Approximate values: calculated results with some random noise added.

Here the electron barrier from SnS2 into SnSe2 for SnSe2 on SnS2 is given by approximate r2SCAN+rVV10 with HSE06 band edges as about -0.07 eV.
Within the approximate r2SCAN+rVV10 with HSE06 band edges approximation, the electron barrier from Mo0.25W0.75Se2 into WTeSe for WTeSe on Mo0.25W0.75Se2 takes the value about -0.49 eV.
Question: For antimonene on HfS2 (remark: unreliable, as it has next to no gap), what is the electron barrier from HfS2 into antimonene in approximate r2SCAN+rVV10 with HSE06 band edges? Answer: 1.27 eV.
Within the approximate r2SCAN+rVV10 with HSE06 band edges approximation, the electron barrier from Mo0.25W0.75Te2 into PtSeTe for a PtSeTe/Mo0.25W0.75Te2 van der Waals heterostructure takes the value about -0.2 eV.
System: MoSeTe on HfS2 (remark: unreliable, as it has next to no gap); functional: approximate r2SCAN+rVV10 with HSE06 band edges; electron barrier from HfS2 into MoSeTe: 0.9 eV.
In the approximate r2SCAN+rVV10 with HSE06 band edges description of a Ca(OH)2/PtTeS van der Waals heterostructure (remark: unreliable, as it has next to no gap), the electron barrier from PtTeS into Ca(OH)2 is 4.06 eV.
When MoSi2N4 on MgAl2Se4 is treated with approximate r2SCAN+rVV10 with HSE06 band edges, the electron barrier from MgAl2Se4 into MoSi2N4 is -0.66 eV.
The approximate r2SCAN+rVV10 with HSE06 band edges electron barrier from SnSe2 into SnSb2Te4 for SnSb2Te4 on SnSe2 (remark: unreliable, as it has next to no gap) is about 0.11 eV.
When an InSe/ZrNI van der Waals heterostructure is treated with approximate r2SCAN+rVV10 with HSE06 band edges, the electron barrier from ZrNI into InSe is about -0.01 eV.
Applied to InOBr on CH, approximate r2SCAN+rVV10 with HSE06 band edges gives the electron barrier from CH into InOBr as about -3.02 eV.
With the approximate r2SCAN+rVV10 with HSE06 band edges functional, the electron barrier from SiH into GaS for a GaS/SiH van der Waals heterostructure works out to about -0.91 eV.
For the electron barrier from CdI2 into BiOCl of a BiOCl/CdI2 van der Waals heterostructure, approximate r2SCAN+rVV10 with HSE06 band edges yields -0.88 eV.
The electron barrier from PtTeS into MoSSe for a MoSSe/PtTeS van der Waals heterostructure, according to approximate r2SCAN+rVV10 with HSE06 band edges, is about 1.5 eV.
Note on a CdI2/MoS2 van der Waals heterostructure: electron barrier from MoS2 into CdI2 with approximate r2SCAN+rVV10 with HSE06 band edges is 0.56 eV.
The value we adopt for the approximate r2SCAN+rVV10 with HSE06 band edges electron barrier from SnS into WSeS of a WSeS/SnS van der Waals heterostructure is -0.68 eV.
